Estimates for ideal, clean interfaces

## I4/mcm W2B(101) on P-6m2 TaN(11-20)
ML-r2SCAN+rVV10 results
separation work: 4.8 J m-2